Provenance: each value below was estimated by a machine-learned model emulating the named method, and none was calculated or measured. Some random noise has been added.

If ML-predicted HSE06 is used for polar orthorhombic HfO2 with S occupying one O site sitting right next to one Sc atom in an interstitial position, the resulting neutral-pair binding energy is 0.3 eV.
In the ML-predicted r2SCAN description of the CuPd(110)/delafossite-type PtCoO2(11-20) interface after the addition of Cl at a coverage of 1/3 ML (remark: not checked against measurements), the work of separation (relaxed separated slabs minus the joined interface, per unit area, with the impurity on its preferred side) is 0.7 J/m².
Property: work of separation; system: an interface holding S impurities at 1.0e15 cm⁻² between Pt(111) and LaInO3(001) (orthorhombic perovskite structure) (remark: not checked against measurements); ML-predicted r2SCAN value: 0.45 J/m².
We consider the nearest-neighbour pair of the Mg_Si substitutional defect and the S_O substitutional defect in orthorhombic Si2N2O (remark: all defects neutral), for which the ML-predicted HSE06 binding energy is 0.4 eV.
For a system consisting of a single Zn interstitial at the interface that Si(110) forms with Pd (fcc) (remark: an idealized interface), the ML-predicted r2SCAN segregation energy per dopant atom is -1.99 eV.
The ML-predicted r2SCAN value of the bulk-to-interface segregation energy for the Cu (fcc)/Si(001) interface with an interstitial Mn atom (remark: an idealized interface) is -1.7 eV.
According to ML-predicted HSE06, the interstitial trapping energy (energy before capture minus energy after, neutral charge states throughout) for the vacancy-dopant cluster P2V in silicon after capturing one Mn atom in an interstitial position equals about 3.29 eV.
